Ca$_{3}$AlZn$_{10}$Ga$_{3}$ in P2$_{1}$/c
functional: ML-r2SCAN
reflectivity at 650 nm: 63.7 %

MnTh2H6 in P2/m
functional: ML-r2SCAN
abs((N_↑ − N_↓)/(N_↑ + N_↓)) at E$_{F}$: 0.6 %

YbMn$_{2}$P$_{2}$ in I4/mmm
functional: ML-r2SCAN
mean acoustic wave velocity: 2.85 km s⁻¹

Y$_{12}$IrMg$_{3}$ in P3m1
functional: ML-r2SCAN
spin polarization ratio at the Fermi level: 1 %

CeMo$_{2}$S$_{6}$ in C2/m
functional: ML-r2SCAN+U
magnetisation μ$_{0M}$: 0.025 T

LaAu$_{2}$GaCu in I-4m2
functional: ML-r2SCAN
average interband dielectric loss factor ε″ over the 800–2500 nm band: 38.2

K$_{3}$Y$_{3}$NpS$_{8}$ in R-3m
functional: ML-r2SCAN+rVV10 shifted to the HSE06 gap
photon energy at which the direct absorption coefficient reaches 10 μm⁻¹: 4.30 eV

Pd6Pt5Si in Immm
functional: ML-r2SCAN
product of electrical resistivity ρ and carrier mean free path λ: 9.5 ×10⁻¹⁶ Ω m²

Ba$_{4}$Tb$_{9}$Y$_{3}$Ru$_{2}$ in P-6m2
functional: ML-r2SCAN
L*: 77.7

ScB$_{2}$(11-20) grown on CaMoO$_{4}$(112)
functional: ML-r2SCAN+rVV10
shortest film–substrate distance: 1.48 Å

TiGa$_{2}$O$_{6}$ in Cm
functional: ML-r2SCAN+U
phonon contribution to the Helmholtz free energy (T = 600 K): -31 meV atom⁻¹

SrYFeO$_{4}$ in I4mm
functional: ML-r2SCAN+U
estimated hydrostatic deformation potential of the lowest direct gap (dE/d ln V): 1.38 eV

Ba$_{2}$ZnPAs in P2$_{1}$/m
functional: ML-r2SCAN+rVV10 and r2SCAN
hole–LO-phonon Fröhlich coupling α$_{h}$: 0.95

KMgF$_{3}$(110) grown on Cu$_{3}$TaSe$_{4}$(110)
functional: ML-r2SCAN+rVV10
shortest film–substrate distance: 1.99 Å

AgIn$_{3}$Se$_{5}$ in P1
functional: ML-r2SCAN+rVV10 shifted to the HSE06 gap
photon energy at which the direct absorption coefficient reaches 10 μm⁻¹: 2.67 eV

B$_{6}$H$_{4}$Cl$_{2}$CuN$_{2}$S in P2$_{1}$/m
functional: ML-r2SCAN+rVV10
E(VB) − E(VB−1) in the spin channel of the valence-band maximum: 0.006 eV